Approximate values: calculated results with some random noise added.

The migration barrier in all three dimensions that approximate r²SCAN assigns to interstitial zinc (Zn_i) diffusion in GaAs (gallium arsenide) (q = +2) is 0.3 eV.
In approximate r²SCAN, the interface segregation energy with respect to a bulk-like site in In0.5Ga0.5As associated with Bi incorporated on the As sublattice at the In0.5Al0.5As-on-In0.5Ga0.5As(001) interface (1.44×10¹⁴ per cm²) is -0.03 eV.
Approximate r²SCAN puts the metastable trap level Et − Ev (+4/+3) for the complex formed by a lithium-on-zinc substitution and a nitrogen-on-oxygen substitution in ZnO (zinc oxide) (remark: the host may rearrange around Li_Zn–N_O(+4)) at about -0.40 eV.
The site-energy difference ΔE (In0.25Ga0.75N interior − GaN interior) that approximate HSE assigns to Se in place of N at the interface of In0.25Ga0.75N on GaN(0001) (2.85×10¹⁴ per cm²) is -0.41 eV.
In approximate r²SCAN, the lowest calculated energy vs. the NN pair (charge -2, separation 4.54 Å) associated with La on Hf's site next to Lu on Hf's site in monoclinic HfO2 (P21/c) is 0.01 eV.
With approximate HSE, the Eb (EF = Ev + Eg/2, energy released on pairing) for the complex formed by a tin-on-hafnium substitution and hydrogen at an interstitial site in baddeleyite-type hafnium oxide is 0.37 eV.
This section concerns a bilayer with HfSeS on top of Mo0.75W0.25Te2, whose CBO (HfSeS relative to Mo0.75W0.25Te2) in approximate r2SCAN+rVV10 with HSE06 band edges is about -1.20 eV.
Going by approximate r²SCAN, the trap level Et − Ev (0/-2) for the complex formed by a silicon-on-hafnium substitution and an oxygen interstitial in monoclinic HfZrO4 (HZO) (Pc, an ordered alloy) should be about 1.41 eV.
